Surrogate-model predictions

Crystal, Method, Remark, Work of separation [J/m²]
Pt(001) on ZrO2(110) (polar orthorhombic hafnia structure), ML-estimated r2SCAN+rVV10, this method failed a lab check: a work of adhesion's change between two substrates, 1.69
Cd(0001)/rutile-structured SiO2(100) interface, ML-estimated r2SCAN+rVV10, this method failed a lab check: a work of adhesion's change between two substrates, 0.35
RuB2(100) grown on Gd2BiO2(001), ML-estimated r2SCAN+rVV10, -, 2.91
ScF3(110) grown on InGaP2(001) [zincblende (100)], ML-estimated r2SCAN+rVV10, -, 0.46
P41212 SiO2(001) on Fm-3m RbCl(100), ML-estimated r2SCAN+rVV10, -, 0.66
Pt(110) grown on ZrC(100), ML-estimated r2SCAN+rVV10, -, 3.74
ScAlN2(010) [wurtzite (10-10)] grown on CdCl2(0001), ML-estimated r2SCAN+rVV10, -, 0.57
Sr(001)/Nb2C(0001) interface, ML-estimated r2SCAN+rVV10, "this method has passed no lab check, and failed one on pairs that react", 1.83
SrPd2(110) grown on MgPd(110), ML-estimated r2SCAN+rVV10, -, 2.33
I4/mcm W5Si3(100) on Fm-3m YSb(100), ML-estimated r2SCAN+rVV10, -, 1.69
Au(001)/C49-structured TiSi2(001) interface, ML-estimated r2SCAN+rVV10, "this method has passed no lab check, and failed one on pairs that react", 2.69
IrGe(011) grown on monoclinic MoO2(100), ML-estimated r2SCAN+rVV10, -, 1.17
BaNb4O6(001) grown on TiO(201), ML-estimated r2SCAN+rVV10, -, 1.97
R-3m Pt3Te4(0001) on P-31m PbSb2O6(10-11), ML-estimated r2SCAN+rVV10, this method failed a lab check: work of separation, 0.39
P63/mcm Zr5Ge3(10-10) on I-43d Y2C3(110), ML-estimated r2SCAN+rVV10, -, 2.77
TiSi2(001) [Cmcm] grown on HgCdO2(11-1), ML-estimated r2SCAN+rVV10, this method failed a lab check: work of separation, 2.01
CoAl(110) grown on FeNi3(100), ML-estimated r2SCAN+rVV10, -, 4.51
RbBr(110) grown on Rb3AuO(110), ML-estimated r2SCAN+rVV10, -, 0.24
Ge(110) grown on SiSe2(010), ML-estimated r2SCAN+rVV10, -, 0.18
V5Si3(100) grown on KAs(001), ML-estimated r2SCAN+rVV10, this method failed a lab check: work of separation, 1.4
Pm-3m TbMg(100) on Fm-3m CdO(100), ML-estimated r2SCAN+rVV10, this method failed a lab check: work of separation, 3
Ti9Se2(010) grown on YSb(100), ML-estimated r2SCAN+rVV10, -, 1.35
TiIr3(111) grown on GdScO3(110), ML-estimated r2SCAN+rVV10, this method failed a lab check: work of separation, 2.05
rhombohedral Al2O3(01-12) grown on Ag2SiO3(010), ML-estimated r2SCAN+rVV10, -, 1.27